Surrogate-model predictions

## P63/mmc Ti2AlC(0001)/R-3m PtCoO2(0001) junction
ML-r2SCAN+rVV10 results
work per unit area to separate the interface into two free surfaces: 7.29 J/m^2

## Fm-3m Pd(100)/I4/mmm ZrH2(101) junction
ML-r2SCAN+rVV10 results
work per unit area to separate the interface into two free surfaces: 3.77 J/m^2

## Pbcm TlF(100) on Pnma CaTiO3(001)
ML-r2SCAN+rVV10 results
work per unit area to separate the interface into two free surfaces: 0.35 J/m^2

## P212121 KAs(001) on F-43m YPtSb(100)
ML-r2SCAN+rVV10 results
work per unit area to separate the interface into two free surfaces: 0.92 J/m^2

## I4/mcm Nb5Si3(100)/F-43m NdPdBi(110) junction
ML-r2SCAN+rVV10 results
remark: this method failed a lab check: work of separation
work per unit area to separate the interface into two free surfaces: 2.41 J/m^2

## Pnma CaSnO3(010)/I4/mmm Rb2HgO2(001) junction
ML-r2SCAN+rVV10 results
work per unit area to separate the interface into two free surfaces: 1.51 J/m^2

## P21/c Ca3WO6(001)/Fdd2 Ba3P4(010) junction
ML-r2SCAN+rVV10 results
work per unit area to separate the interface into two free surfaces: 0.72 J/m^2

## Fm-3m Fe3Al(111) on R-3m Sb2Te2Se(0001)
ML-r2SCAN+rVV10 results
remark: this method failed a lab check: work of separation
work per unit area to separate the interface into two free surfaces: 1.6 J/m^2